ML-r2SCAN with HSE06's shift gives glassy Ti₀.₆₆Te₀.₃₄O₂ (remark: a learned potential made the glass; this method failed a lab check) an estimated Tauc gap of 3.67 eV.